Machine-learning estimates for materials that may not exist (not calculations).

With ML-r²SCAN+rVV10, we obtain for ordered Zn0.75Cd0.25Te in Pmn21 a maximum phonon gap width Δω_max of 7 cm^-1.
With ML-r2SCAN, we obtain for LaFe2 intermetallic in C2/m a maximum phonon gap width Δω_max of 5 cm^-1.
With ML-r²SCAN+U, we obtain for the magnesium indium nickel oxide Mg5In2NiO9 in P312 a maximum phonon gap width Δω_max of 1 cm^-1.
Calculations on BeZn4Cu2SnSe4S4 in I-42m with ML-r2SCAN yield a maximum phonon gap width Δω_max of 115 cm^-1.
With ML-r²SCAN+rVV10, we obtain for antimony sulphoiodide in Pnma a maximum phonon gap width Δω_max of 33 cm^-1.
With ML-r2SCAN, we obtain for the rubidium uranium tantalum oxide Rb2UTaO6 in Fm-3m a maximum phonon gap width Δω_max of 129 cm^-1.
With ML-r2SCAN, we obtain for Na2SnO3 in Pnma a maximum phonon gap width Δω_max of 16 cm^-1.
Calculations on the strontium magnesium antimonide SrMg2Sb in Cmcm with ML-r2SCAN yield a maximum phonon gap width Δω_max of 14 cm^-1.
Calculations on CdHgS2 in P-4m2 with ML-r2SCAN yield a maximum phonon gap width Δω_max of 61 cm^-1.
With ML-r2SCAN, we obtain for TmHo3Ca9Ge3Te18 in P21 a maximum phonon gap width Δω_max of 6 cm^-1.
Calculations on Tl3IClF in P21/m with ML-r²SCAN+rVV10 yield a maximum phonon gap width Δω_max of 29 cm^-1.
Calculations on ScGeWO6 in P42nm with ML-r²SCAN+U yield a maximum phonon gap width Δω_max of 17 cm^-1.
With ML-r2SCAN, we obtain for the platinum rhodium germanide PtRhGe in P4/nmm a maximum phonon gap width Δω_max of 11 cm^-1.
With ML-r²SCAN+rVV10, we obtain for Sr4Ca4Mg2Te5Se5 in P-1 a maximum phonon gap width Δω_max of 15 cm^-1.
With ML-r2SCAN, we obtain for the scandium aluminum molybdenum oxide ScAlMoO6 in P-31c a maximum phonon gap width Δω_max of 34 cm^-1.
With ML-r2SCAN, we obtain for the scandium bismuth oxide ScBiO4 in C2/c a maximum phonon gap width Δω_max of 0 cm^-1.
With ML-r2SCAN, we obtain for the barium gadolinium ruthenium oxide Ba2GdRuO6 in R-3 a maximum phonon gap width Δω_max of 111 cm^-1.
Calculations on NiCoSb2S2 in P21 with ML-r²SCAN+rVV10 yield a maximum phonon gap width Δω_max of 15 cm^-1.
With ML-r²SCAN+U, we obtain for MgV3O7 in Pnma a maximum phonon gap width Δω_max of 130 cm^-1.
Calculations on ordered Ge0.5Sn0.5Se0.5S1.5 in Pmn21 with ML-r²SCAN+rVV10 yield a maximum phonon gap width Δω_max of 32 cm^-1.
With ML-r2SCAN, we obtain for NdTeBr in P4/nmm a maximum phonon gap width Δω_max of 0 cm^-1.
With ML-r²SCAN+U, we obtain for FeMn2Ge2O7 in P3m1 a maximum phonon gap width Δω_max of 50 cm^-1.
Calculations on the beryllium zinc manganese oxide BeZnMnO4 in Imma with ML-r²SCAN+U yield a maximum phonon gap width Δω_max of 0 cm^-1.
Calculations on YTeF in P4/nmm with ML-r2SCAN yield a maximum phonon gap width Δω_max of 11 cm^-1.